ML-DFT-r2SCAN predicts that MnSn2O3 (Pnma) has an electronic part of the relative permittivity (ε<sub>el</sub>) of 6.98.